Neural-network predictions (not simulated directly).

With ML-HSE06, we obtain for monoclinic Ga<sub>2</sub>Ge<sub>2</sub>O<sub>7</sub> (#14) a predicted energy band gap of 4.5 eV.

Calculations on a dilute K solute in Zn (P63/mmc) with ML-r2SCAN yield a solution energy relative to the elemental solute of 2.3 eV.

With ML-r²SCAN+rVV10, we obtain for non-crystalline Zn<sub>0.83</sub>Y<sub>0.17</sub>O<sub>0.588</sub>N<sub>0.331</sub> (remark: a learned potential made the glass) a mass per unit volume of 5.4 g cm⁻³.

With ML-r2SCAN, we obtain for tetragonal SiCo<sub>2</sub>Al (#123) a plasma frequency ω<sub>p</sub> of 5.4 eV.